Estimates for ideal, clean interfaces

PdGe(101) on top of BaH₂(001)
functional: surrogate r²SCAN+rVV10
remark: this method failed a lab check: work of separation
work of separation: 1.1 J/m²